Formula	Space group	System	Functional	Result
Ga2TiF8	C2/m	(31-1) surface	ML-RPBE	adsorption energy of C by RPBE 4.66 eV
TmMoO₄Cl(001) surface	C2/m, monoclinic	-	an ML model of the study of adsorption in HSE06 (starting from r2SCAN's structures)	adsorption energy of HCOO by HSE06 0.37 eV
AcSbO2Se	Cmcm	(010) surface	ML-RPBE	adsorption energy of H by RPBE 1.03 eV
Sr₅Au₂Ge(112) surface	I4/mcm, tetragonal	-	ML-RPBE	adsorption energy of C by RPBE 3.09 eV
Nb₁₅PbB₁₆(100) surface	Cmm2, orthorhombic	-	ML-RPBE	adsorption energy of C by RPBE 1.09 eV
V8MnAl	P4/m	(210) surface	ML-RPBE	adsorption energy of C by RPBE 0.43 eV
Ta₂V₂C₃(311̄) surface	C2/m, monoclinic	-	ML-r²SCAN	adsorption energy of H by r2SCAN -0.81 eV
ZrTaBe₄(101̄0) surface	P6/mmm, hexagonal	-	an ML model of the study of adsorption in HSE06 (starting from r2SCAN's structures)	adsorption energy of H by HSE06 -1.22 eV
SrLa₇Co₆SiMo(021) surface	Pmmm, orthorhombic	-	ML-RPBE	adsorption energy of H by RPBE -0.69 eV
Y₃ZnN(110) surface	Pm3̄m, cubic	-	an ML model of the study of adsorption in HSE06 (starting from r2SCAN+rVV10's structures)	adsorption energy of CO by HSE06 -2.40 eV
Pt5GeSb	P4/mmm	(100) surface	ML-r²SCAN	adsorption energy of CO by r2SCAN -1.80 eV
ScMgN₂(110) surface	P4/mmm, tetragonal	-	ML-RPBE	adsorption energy of C by RPBE 2.32 eV
La₂CoGaSn(103) surface	P4/mmm, tetragonal	-	an ML model of the study of adsorption in HSE06 (starting from r2SCAN's structures)	adsorption energy of O by HSE06 -1.96 eV
Y₈GaTe₄S₃(101̄4) surface	R3̄m, rhombohedral	-	ML-RPBE	adsorption energy of H by RPBE -0.20 eV
Fe₂Pd₆Ga(201̄) surface	C2/m, monoclinic	-	ML-r²SCAN	adsorption energy of CO by r2SCAN -1.45 eV
MnSi₂Ga₂Al₂(011̄5) surface	R3̄m, rhombohedral	-	an ML model of the study of adsorption in HSE06 (starting from r2SCAN's structures)	adsorption energy of H by HSE06 -0.25 eV
YNi2Ge3	I4/mmm	(301) surface	ML-RPBE	adsorption energy of H by RPBE -0.25 eV
Pd₅ScS₂(001) surface	I4/mmm, tetragonal	-	ML-RPBE	adsorption energy of CO by RPBE -0.19 eV
Pd₂Sn₃(101̄0) surface	P6₃/mmc, hexagonal	-	ML-RPBE	adsorption energy of H by RPBE 0.17 eV
Ba₂Ag₂O₃(101̄) surface	C2/m, monoclinic	-	ML-RPBE	adsorption energy of CO by RPBE -0.58 eV
Hf₂TiInN₂(101̄) surface	Pm, monoclinic	-	an ML model of the study of adsorption in HSE06+D4 (starting from r2SCAN's structures)	adsorption energy of N by HSE06+D4 -1.79 eV
Cu₅Ni₃(221) surface	Cmmm, orthorhombic	-	ML-RPBE	adsorption energy of H by RPBE -0.40 eV
CaMnZn₃(100) surface	P4/nmm, tetragonal	-	ML-RPBE	adsorption energy of OH by RPBE -1.34 eV
La₅Zn₂Si(100) surface	I4/mcm, tetragonal	-	ML-RPBE	adsorption energy of H by RPBE -0.77 eV
Zr₃MoN₆(331) surface	Cmcm, orthorhombic	-	ML-RPBE	adsorption energy of OH by RPBE 0.10 eV
Pt₂La₃(0001) surface	R3̄m, rhombohedral	-	an ML model of the study of adsorption in HSE06+D4 (starting from r2SCAN's structures)	adsorption energy of F by HSE06+D4 -2.88 eV
ZrSnP(001) surface	P4/nmm, tetragonal	-	ML-RPBE	adsorption energy of H by RPBE -0.05 eV
Mg₂Fe₇Pd₄(111) surface	P2₁/c, monoclinic	-	an ML model of the study of adsorption in HSE06+D4 (starting from r2SCAN's structures)	adsorption energy of H by HSE06+D4 -0.80 eV
CuZnTi4P3	P3m1	(0001) surface	ML-RPBE	adsorption energy of H by RPBE -0.13 eV
BaAl2O4	P63	(10-10) surface	ML-RPBE	adsorption energy of N by RPBE 1.15 eV
Sc2O2Se	P-3m1	(01-11) surface	an ML model of the study of adsorption in HSE06 (starting from r2SCAN's structures)	adsorption energy of Cl by HSE06 -0.01 eV
Pd₁₃Ge₃(110) surface	Pm3̄m, cubic	-	ML-RPBE	adsorption energy of CO by RPBE -1.49 eV